Output of a DFT surrogate for materials that may not exist (not calculations).

When Sr3As4(010) (Fdd2) grown on Te(10-10) (P3_121) is calculated with ML-r2SCAN+rVV10 with HSE06 band edges, the VBO (Sr3As4 − Te) is -0.4 eV.
We ran ML-r2SCAN+rVV10 with HSE06 band edges on Pm-3m TbHg(110) on P21 Te2O5(001) (remark: this method failed a lab check; 4f levels left out) and found that its n-type Schottky barrier height is 0.4 eV.
We ran ML-r²SCAN on Ge2SiN4 (P21/m) and found that its electron effective mass m* is 0.3 mₑ.
When manganese iron scandium oxide (MnFeSc2O6) (Ibca) (T/K = 300) is calculated with ML-r2SCAN+U, the isotopically pure lattice thermal conductivity is 8 W/(m·K).
When CuZn(110) on CdF2(110) (fluorite structure) is calculated with ML-r2SCAN+rVV10 with HSE06 band edges, the n-type Schottky barrier height is 0.5 eV.
We ran an ML model of the study of adsorption in HSE06 (starting from r2SCAN's structures) on the (120) surface of Li2ZnPtSi2O8 (P212121) and found that its ΔE_ads(NH3) at the HSE06 level is -2.2 eV.
We ran ML-r2SCAN+U+rVV10 on Hf2ZrNi2HgCl15 (P2_1/c) and found that its valence-band hole effective mass is 8 mₑ.
We ran ML-r²SCAN on the (101) face of magnesium tungsten oxide (MgWO4) (C2/m) and found that its Cl adsorption energy (r2SCAN) is 1.0 eV.